Crystal, Symmetry, System, Functional, Remark, Result
monolayer PdS2 on Bi(01-12), -, -, ML-r2SCAN+rVV10, -, ideal work of separation (unrelaxed) 0.37 J/m2
titanium molybdenum selenide TiMo₆Se₅, C2/m, -, ML-r2SCAN+rVV10, -, bulk modulus B 72 GPa
P42/mnm ZnSb2O6(100) on R3m BaTiO3(11-20), -, -, ML-r2SCAN+rVV10 with HSE06 band edges, -, valence-band offset (film minus the substrate) -0.53 eV
BaGe₂MgO₈Ra₂, P3̄, "O vacancy, growth conditions giving the lowest defect formation energy", ML-r2SCAN with HSE06 band edges, further charges may be stable, midgap formation energy 0.63 eV
ZrNi₂Ga on β-Ga₂O₃(2̄01), -, -, ML-r2SCAN with HSE06 band edges, this method failed a lab check, Φ_Bn -0.17 eV
platinum indium silicide PtInSi, P4/nmm, -, ML-PBEsol + spin-orbit coupling, -, bulk resistivity at room temperature 14.1 μΩ cm
"β-AlₓIn₁₋ₓGaO₃ (x = 0.5)–β-AlInₓGa₁₋ₓO₃ (x = 0.5) heterointerface, (001) orientation, at the in-plane lattice constant of β-Al₀.₅Ga₁.₅O₃", -, -, an ML model of a dielectric-dependent hybrid + spin-orbit coupling, this method failed a lab check, conduction-band offset (second layer minus the first layer) 0.17 eV
amorphous Hf52Fe24Y24 oxide, -, -, ML-r2SCAN+rVV10, a learned potential made the glass, dens. 7.63 g/cm^3
AgSSeY, P3m1, -, ML-DFT-r2SCAN, without LO-TO splitting, top zone-centre optical mode 287 cm-1
C₇H₁₂ClO₆P, P1̄, -, ML-r2SCAN+rVV10, -, E_form -0.65 eV atom⁻¹
AlPO₄(101̄0) covered by cubic GaN(110), -, -, ML-r2SCAN+rVV10, this method failed a lab check, W_sep 0.97 J/m2
"InₓGa₁₋ₓSb (x = 0.5625)–InₓAl₁₋ₓSb (x = 0.5) heterointerface, (110) orientation, at the in-plane lattice constant of Zn₀.₀₆₂₅Cd₀.₉₃₇₅Te", -, -, ML-HSE06 + spin-orbit coupling, this method failed a lab check, conduction-band offset (second layer minus the first layer) 0.53 eV